glassy Hf-Ta-Pb-O (cation ratio Hf:Ta:Pb = 53:30:17) was studied in ML-r²SCAN (remark: a learned potential made the glass), where its ε(0) equals 19.7. R3̄m sodium lutetium sulfide (0001)/Fm3̄m barium telluride (100) was studied in ML-r²SCAN+rVV10 with HSE06 band edges, where its ΔEv (NaLuS₂ relative to BaTe) equals -0.42 eV. Within ML-r²SCAN+rVV10 with HSE06 band edges, Fm3̄m ceria (111)/I4̄2m Zr₃GeO₈ (103) is found to have a ΔEv (CeO₂ relative to Zr₃GeO₈) of -0.04 eV. glassy P-Ti-Si-O (cation ratio P:Ti:Si = 59:23:18) was studied in ML-r²SCAN+rVV10 (remark: a learned potential made the glass), where its mass density equals 2.75 g cm⁻³. Within ML-r²SCAN, HgZn₅Si₆As₁₂ in I4̄ is found to have a lattice contribution to the thermal conductivity at room temperature (directional average, single isotope per element, r2SCAN + BTE) of 7.7 W/(m·K). Within ML-r²SCAN, Ag₂ScF₅ (101) in Pnma is found to have a surface energy σ of 0.45 J m⁻². crystalline HfMoC₂ on an a-HfO₂ substrate was studied in ML-r²SCAN (remark: a learned potential made the glass), where its unrelaxed Wad equals 1.99 J m⁻². MgSc₂SbO₆ in R3 (at 300 kelvin) was studied in ML-r²SCAN+U, where its isotope-pure lattice thermal conductivity (LTC) equals 5.8 W/(m·K). the interface between palladium ditelluride and Ga₂AsSb (110) was studied in ML-r²SCAN with HSE06 band edges (remark: this method failed a lab check), where its n-type Schottky barrier equals 0.25 eV. Within ML-r²SCAN, In2Cu2Ni5RuPt3 in R-3m is found to have an estimated band-gap energy of 0.00 eV. AgMgPS₄ in Pna2₁ was studied in ML-r²SCAN+D4, where its lattice contribution to the thermal conductivity at room temperature (directional average, single isotope per element, r2SCAN + BTE) equals 1.18 W/(m·K). Within ML-r²SCAN+rVV10, Ba₂BiSb₂ in Immm is found to have an elastic shear modulus of 19.1 GPa. Within ML-GGA-PBEsol, NaCrO₂ (001) in C2/m is found to have a valence band maximum below the vacuum level of 1.64 eV. Within ML-r²SCAN, Au3Ti on amorphous HfSiO4 (remark: a learned potential made the glass; this method failed a lab check) is found to have a Φm,eff of 4.39 eV. a-La₀.₈Mo₀.₂O₁.₃₇N₀.₁₅ on top of 4H-SiC was studied in ML-r²SCAN with hybrid band edges (remark: a learned potential made the glass; this method failed a lab check), where its conduction band offset (La₀.₈Mo₀.₂O₁.₃₇N₀.₁₅ minus 4H-SiC) equals -0.11 eV. Within ML-r²SCAN+rVV10, from the Fermi surface, Li2BeIn2 in Ima2 is found to have a mean intraband plasma frequency of 4.70 eV.